1. hexagonal WS2(0001)/tetragonal PbTiO3(100) junction: ML-r²SCAN+rVV10 (remark: this method failed a lab check) work of separation 0.46 J/m²
2. tetragonal TiAl(110)/cubic PrN(100) junction, coincidence cell 2: ML-r²SCAN+rVV10 (remark: this method failed a lab check) work of separation 1.84 J/m²
3. tetragonal NiF2(110)/cubic Fe(100) junction: ML-r²SCAN+rVV10 (remark: this method failed a lab check) work of separation 1.47 J/m²
4. P41212 Ti5Si4(100) on Pmc21 ScAlN2(010) [wurtzite (10-10)], fit 3: ML-r²SCAN+rVV10 (remark: this method failed a lab check) work of separation 2.67 J/m²
5. rhombohedral Bi2Te2S(0001)/rhombohedral CaCO3(21-34) junction, coincidence cell 3: ML-r²SCAN+rVV10 (remark: this method failed a lab check) work of separation 0.23 J/m²
6. cubic TaN(100)/monoclinic TaON(111) junction: ML-r²SCAN+rVV10 (remark: this method failed a lab check) work of separation 2.69 J/m²
7. X1-La2SiO5(100)/tetragonal Ta2Se(001) junction: ML-r²SCAN+rVV10 (remark: this method failed a lab check) work of separation 0.49 J/m²
8. Ibam Ba2ZnAs2(010) on Fm-3m RbI(100): ML-r²SCAN+rVV10 (remark: this method failed a lab check) work of separation 0.37 J/m²
9. L12 VRh3(100)/orthorhombic HfTe5(010) junction: ML-r²SCAN+rVV10 (remark: this method failed a lab check) work of separation 1.97 J/m²
10. cubic K2Pt(111)/orthorhombic PtF4(110) junction: ML-r²SCAN+rVV10 (remark: this method failed a lab check) work of separation 2.03 J/m²
11. Pm-3m YB6(110) on Fddd SrN6(011): ML-r²SCAN+rVV10 (remark: this method failed a lab check) work of separation 0.94 J/m²
12. hexagonal Si3N4(10-10)/orthorhombic GeAsSe(001) junction: ML-r²SCAN+rVV10 (remark: this method failed a lab check) work of separation 0.75 J/m²
13. Pm-3m LaAlO3(110) on P4mm BaTiO3(100): ML-r²SCAN+rVV10 (remark: this method failed a lab check) work of separation 1.83 J/m²
14. R-3m Ti5Al2C3(0001) on F-43m CdTe(110): ML-r²SCAN+rVV10 (remark: this method failed a lab check) work of separation 2.30 J/m²
15. R-3m SnSb2Te4(0001) on Fm-3m Ar(100): ML-r²SCAN+rVV10 (remark: this method failed a lab check) work of separation 0.12 J/m²
16. bcc Li(100)/hexagonal TaB2(10-12) junction: ML-r²SCAN+rVV10 (remark: this method failed a lab check) work of separation 2.72 J/m²
17. L12 NbIr3(100)/cubic LaSe(100) junction: ML-r²SCAN+rVV10 (remark: this method failed a lab check) work of separation 2.82 J/m²
18. cubic LaSe(100)/L12 NbIr3(110) junction: ML-r²SCAN+rVV10 (remark: this method failed a lab check) work of separation 2.93 J/m²
19. P3121 Te(10-10) on P-3m1 La2O3(0001): ML-r²SCAN+rVV10 (remark: this method failed a lab check) work of separation 0.35 J/m²
20. I4/mmm Ca4As2O(001) on R-3m Sb(0001): ML-r²SCAN+rVV10 (remark: this method failed a lab check) work of separation 0.52 J/m²
21. cubic LiBr(100)/cubic TaN(100) junction: ML-r²SCAN+rVV10 (remark: this method failed a lab check) work of separation 0.59 J/m²
22. bcc V(110)/tetragonal GeO2(100) junction: ML-r²SCAN+rVV10 (remark: this method failed a lab check) work of separation 4.65 J/m²
23. Cmcm HfSi2(021) on P63/mcm Hf5Si3(10-10): ML-r²SCAN+rVV10 (remark: this method failed a lab check) work of separation 3.68 J/m²
24. Pnma Co2Si(001) on Cmcm YGe(001), fit 4: ML-r²SCAN+rVV10 (remark: this method failed a lab check) work of separation 2.86 J/m²